1. Y$_2$Rh$_5$GeB$_2$ [P4/mbm]: ML-r²SCAN optical reflectivity R at 633 nm 48.6 %